Task: estimate the ML-r²SCAN result for Mg₂CdZnS₄ (space group Pmn2₁) (temperature: 300).
Answer: directionally averaged lattice thermal conductivity κ_l at room temperature for a monoisotopic composition (Peierls–Boltzmann equation, r2SCAN) 9 W/(m K)

Task: estimate the ML-r2SCAN+U result for La₂CoInO₆ (space group P2₁/c) (at 300 K).
Answer: lattice thermal conductivity κ_l in the absence of isotopic disorder 4 W/(m K)

Task: estimate the ML-r²SCAN result for Nd₆IrO₁₂ (space group R-3) (at 300 K).
Answer: lattice thermal conductivity κ_l in the absence of isotopic disorder 5 W/(m K)

Q: What does ML-r²SCAN give for Ca3In2O6 (space group Pbam) (at 300 K)?
A: The lattice thermal conductivity κ_l in the absence of isotopic disorder is 5 W/(m K).

Q: What does ML-r2SCAN+rVV10 give for CdSc2S4 (space group Imma) (temperature: 300)?
A: The directionally averaged lattice thermal conductivity κ_l at room temperature for a monoisotopic composition (Peierls–Boltzmann equation, r2SCAN) is 6 W/(m K).

Q: What does ML-r2SCAN+rVV10 give for AlIn₉Ga₂As₁₂ (space group Cmc2₁)?
A: The directionally averaged lattice thermal conductivity κ_l at room temperature for a monoisotopic composition (Peierls–Boltzmann equation, r2SCAN) is 12 W/(m K).

Task: estimate the ML-r2SCAN+rVV10 result for CaMgTe₄ (space group P1) (temperature: 300).
Answer: directionally averaged lattice thermal conductivity κ_l at room temperature for a monoisotopic composition (Peierls–Boltzmann equation, r2SCAN) 1.0 W/(m K)

Q: What does ML-r2SCAN+rVV10 give for RhNbS₄ (space group C2/m) (at 300 K)?
A: The lattice thermal conductivity κ_l in the absence of isotopic disorder is 21 W/(m K).